Surrogate-model predictions

1. Al2O3 (space group C2/m), Cd migration by the interstitial mechanism, θ-phase, charge +2: surrogate r²SCAN migration barrier 0.8 eV
2. 3C-silicon carbide (space group F-43m), N–vacancy pair moving on the C sublattice, singly negative: ML-predicted HSE06 migration barrier 3.84 eV
3. GaN (space group P63mc), Br migration by the interstitial mechanism, wurtzite, charge +3: ML-HSE06 migration barrier 1.41 eV
4. gallium(III) phosphide, O–vacancy pair moving on the P sublattice, net charge 0: ML-r²SCAN migration barrier 2.75 eV
5. diamond-cubic carbon (space group Fd-3m), migration of the S interstitial, doubly negative: estimated r²SCAN migration barrier 4.28 eV
6. aluminum nitride, migration of the Br interstitial, triply positive: ML-estimated r²SCAN migration barrier 2.03 eV
7. tetragonal stannous oxide (space group P4/nmm), migration of the Zr interstitial, net charge +4: estimated r²SCAN migration barrier 1.36 eV
8. platinum, Be–vacancy pair moving on the Pt sublattice: ML-estimated r²SCAN migration barrier 0.69 eV
9. magnesia, As–vacancy pair moving on the O sublattice, singly negative: estimated r²SCAN migration barrier 4.78 eV
10. TiO2 (space group I41/amd), Cu migration by the interstitial mechanism, anatase, charge +3: ML-estimated r²SCAN migration barrier 1.07 eV
11. silicon, F–vacancy pair moving on the Si sublattice, singly positive: estimated r²SCAN migration barrier 2.43 eV
12. bixbyite scandia (space group Ia-3), migration of the Sn interstitial, net charge +4: ML-estimated HSE06 migration barrier 2.12 eV
13. monoclinic zirconium dioxide (space group P2_1/c), migration of the Na interstitial, singly positive: ML-r²SCAN migration barrier 2.35 eV
14. bixbyite indium(III) oxide (space group Ia-3), migration of the Ru interstitial, net charge 0: ML-estimated HSE06 migration barrier 1.59 eV
15. zinc-blende boron arsenide (space group F-43m), migration of the Zr interstitial, doubly positive: estimated r²SCAN migration barrier 2.56 eV
16. orthorhombic disilicon dinitride oxide (space group Cmc2_1), migration of the He interstitial, doubly negative: surrogate r²SCAN migration barrier 0.97 eV